# Values estimated by a neural network for materials that may not exist (not simulated directly)

DyFSe (P4/nmm, no. 129) was studied in ML-HSE (remark: 4f levels left out), where its estimated band gap equals 1.78 eV. amorphous Si56Y32Sn12 oxide was studied in ML-r²SCAN with HSE06's shift (remark: a learned potential made the glass; this method failed a lab check), where its estimated optical band gap E_g from the Tauc plot equals 5.14 eV. Within ML-r²SCAN, melt-quenched amorphous Hf27.9Sc6.5O65.6 (remark: a learned potential made the glass) is found to have a static k value of 19.5. amorphous Ti77Si13Nb10 oxide was studied in ML-r²SCAN with HSE06's shift (remark: a learned potential made the glass; this method failed a lab check), where its estimated optical band gap E_g from the Tauc plot equals 4.10 eV. Within ML-r²SCAN+rVV10, Rb3CeTe2P4Se14 (P21) is found to have an estimated band gap of 0.88 eV. BaSrMnTe3 (F-43m) was studied in ML-r²SCAN and r²SCAN+rVV10, where its high-frequency dielectric constant equals 5.57. Within ML-r²SCAN, F2HInO(1 0 1) surface (Pnma, no. 62) is found to have a surface energy σ of 0.56 J/m². Within ML-r²SCAN, C3Na2O6(2 0 -1) surface (C2/c, no. 15) is found to have a surface energy σ of 0.23 J/m². Interstitial Se in CsTmZnSe3 (Cmcm) (in the growth that favours it most) was studied in ML-r²SCAN+rVV10 with HSE06 band edges (remark: further charges may be stable), where its defect formation energy with E_F halfway between the VBM and CBM equals 1.45 eV. Ti3Tl in contact with a-ZrO2 was studied in ML-r²SCAN (remark: a learned potential made the glass), where its unrelaxed work of separation equals 2.99 J/m². K2Na7PrCl12 (Fm-3m) was studied in ML-r²SCAN and r²SCAN+rVV10, where its ε_s equals 5.60. Within ML-HSE06 + SOC, the ZnS/HgZnS (Hg content 12.5%) heterojunction grown on GaAs(001) (remark: this method failed a lab check) is found to have a barrier height for holes going from ZnS to Hg0.125Zn0.875S of -0.08 eV. Au3MgSr2Zn4 (P-4m2, no. 115) was studied in ML-r²SCAN, where its plasma frequency equals 5.10 eV. Within ML-r²SCAN+rVV10, Pd(100)/tetragonal GeO2(100) (remark: this method failed a lab check) is found to have an interfacial work of separation of 1.01 J/m². Within an ML model of a dielectric-dependent hybrid + SOC, the PbSn0.75Ti0.25O3/BiInO3 heterojunction grown on PbHf0.75Sn0.25O3(001) (remark: this method failed a lab check) is found to have a barrier height for electrons going from PbSn0.75Ti0.25O3 to BiInO3 of 0.21 eV. a Nb3Te4(10-10)/GeAsSe(001) Schottky contact was studied in ML-r²SCAN+rVV10 with HSE06 band edges (remark: this method failed a lab check), where its n-SBH equals 1.05 eV. YH4VO(PO4)·H2O (P21, no. 4) was studied in ML-r²SCAN+U+rVV10, where its electron effective mass m* equals 8.1 m_0. Ba2CoFePd12 (R-3m, no. 166) was studied in ML-r²SCAN, where its estimated band gap equals 0.00 eV. Within ML-r²SCAN with HSE06 band edges, a Nd interstitial (Nd_i) in CsNdS2 (P63/mmc, no. 194) (remark: further charges may be stable; 4f levels left out) is found to have a transition level ε(+1/0) measured from the VBM of 2.89 eV. Er2NiSn6 (Cmmm, no. 65) was studied in ML-r²SCAN, where its ΔE_f equals -0.46 eV/atom. BO2Sc2(21-31) surface (R-3m, no. 166) was studied in ML-r²SCAN, where its work function equals 2.97 eV. Within ML-r²SCAN, Sr3Ti in contact with a-Al2O3 (remark: a learned potential made the glass) is found to have an unrelaxed work of separation of 2.75 J/m². melt-quenched amorphous Si30.3Ta3.7O58.1N7.9 was studied in an ML model of a learned potential, where its mass density (ρ) equals 2.91 g/cc. Within ML-r²SCAN, CuHf in contact with a-SiO2 (remark: a learned potential made the glass; this method failed a lab check) is found to have an effective work function of 3.87 eV.